Surrogate-model predictions for real and hypothetical materials.

With ML-r²SCAN, we obtain for the HfSi/AlN(10-10) interface an interface energy of 2.3 J/m².